{"formula": "amorphous Si67Al21Zr12 oxynitride with 36% N", "xc": "ML-r²SCAN+rVV10", "remark": "a learned potential made the glass", "average bond length d_avg [angstrom]": 1.787}
{"formula": "amorphous La–Sr–O (28 at.% La, 15.1 at.% Sr and 57 at.% O)", "xc": "ML-r²SCAN+rVV10", "remark": "a learned potential made the glass", "average bond length d_avg [angstrom]": 2.461}
{"formula": "amorphous In–Sn–Ge–Zn–O (15.3 at.% In, 9.8 at.% Sn, 9.8 at.% Ge, 1.5 at.% Zn and 63.6 at.% O)", "xc": "ML-r²SCAN+rVV10", "remark": "a learned potential made the glass", "average bond length d_avg [angstrom]": 2.046}
{"formula": "amorphous Al–La–Hf–O (14.9 at.% Al, 13.7 at.% La, 9.5 at.% Hf and 61.9 at.% O)", "xc": "ML-r²SCAN+rVV10", "remark": "a learned potential made the glass", "average bond length d_avg [angstrom]": 2.188}
{"formula": "amorphous La–Y–O (23.2 at.% La, 16.8 at.% Y and 60 at.% O)", "xc": "ML-r²SCAN+rVV10", "remark": "a learned potential made the glass", "average bond length d_avg [angstrom]": 2.387}
{"formula": "amorphous Zn–Ga–Hf–O (30.7 at.% Zn, 9.5 at.% Ga, 5 at.% Hf and 54.9 at.% O)", "xc": "ML-r²SCAN+rVV10", "remark": "a learned potential made the glass", "average bond length d_avg [angstrom]": 1.980}
{"formula": "amorphous Y–Si–O (29.9 at.% Y, 8.4 at.% Si and 61.7 at.% O)", "xc": "ML-r²SCAN+rVV10", "remark": "a learned potential made the glass", "average bond length d_avg [angstrom]": 2.202}
{"formula": "amorphous GaGeSe (atomic ratio Ga:Ge:Se = 29:34:37)", "xc": "ML-r²SCAN+rVV10", "remark": "a learned potential made the glass", "average bond length d_avg [angstrom]": 2.473}
{"formula": "amorphous FeCoTa (atomic ratio Fe:Co:Ta = 65:29:6)", "xc": "ML-r²SCAN", "remark": "a learned potential made the glass", "average bond length d_avg [angstrom]": 2.593}
{"formula": "amorphous Ge47In10Se43", "xc": "ML-r²SCAN+rVV10", "remark": "a learned potential made the glass", "average bond length d_avg [angstrom]": 2.546}
{"formula": "amorphous SiSbTeSe (atomic ratio Si:Sb:Te:Se = 27:17:27:29)", "xc": "ML-r²SCAN+rVV10", "remark": "a learned potential made the glass", "average bond length d_avg [angstrom]": 2.515}
{"formula": "amorphous Te34Pb30Bi22Ti14 oxide", "xc": "ML-r²SCAN+rVV10", "remark": "a learned potential made the glass", "average bond length d_avg [angstrom]": 2.206}
{"formula": "amorphous Zr48Nb22Hf20Y10 oxide", "xc": "ML-r²SCAN+rVV10", "remark": "a learned potential made the glass", "average bond length d_avg [angstrom]": 2.119}
{"formula": "amorphous Si–Zr–B–O (14.5 at.% Si, 12.8 at.% Zr, 7.3 at.% B and 65.5 at.% O)", "xc": "ML-r²SCAN+rVV10", "remark": "a learned potential made the glass", "average bond length d_avg [angstrom]": 1.818}
{"formula": "amorphous Si91K9 oxide", "xc": "ML-r²SCAN+rVV10", "remark": "a learned potential made the glass", "average bond length d_avg [angstrom]": 1.814}
{"formula": "amorphous CaTiMgB (atomic ratio Ca:Ti:Mg:B = 68:22:6:4)", "xc": "ML-r²SCAN", "remark": "a learned potential made the glass", "average bond length d_avg [angstrom]": 3.535}
{"formula": "amorphous FeCuTaB (atomic ratio Fe:Cu:Ta:B = 66:11:11:12)", "xc": "ML-r²SCAN", "remark": "a learned potential made the glass", "average bond length d_avg [angstrom]": 2.564}
{"formula": "amorphous Ti91La9 oxide", "xc": "ML-r²SCAN+rVV10", "remark": "a learned potential made the glass", "average bond length d_avg [angstrom]": 2.017}
{"formula": "amorphous Ta65Ga28Bi7 oxide", "xc": "ML-r²SCAN+rVV10", "remark": "a learned potential made the glass", "average bond length d_avg [angstrom]": 1.965}
{"formula": "amorphous Zn–Hf–Ga–O (24 at.% Zn, 9.4 at.% Hf, 9.4 at.% Ga and 57.1 at.% O)", "xc": "ML-r²SCAN+rVV10", "remark": "a learned potential made the glass", "average bond length d_avg [angstrom]": 1.995}
{"formula": "amorphous Ta–Te–Ge–Ba–O (18.5 at.% Ta, 6.8 at.% Te, 3.7 at.% Ge, 1.9 at.% Ba and 69.1 at.% O)", "xc": "ML-r²SCAN+rVV10", "remark": "a learned potential made the glass", "average bond length d_avg [angstrom]": 2.032}
{"formula": "amorphous Ge8S68Te24", "xc": "ML-r²SCAN+rVV10", "remark": "a learned potential made the glass", "average bond length d_avg [angstrom]": 2.307}
{"formula": "amorphous La75Si20P5 oxide", "xc": "ML-r²SCAN+rVV10", "remark": "a learned potential made the glass", "average bond length d_avg [angstrom]": 2.351}
{"formula": "amorphous MoCoNi (atomic ratio Mo:Co:Ni = 56:26:18)", "xc": "ML-r²SCAN", "remark": "a learned potential made the glass", "average bond length d_avg [angstrom]": 2.701}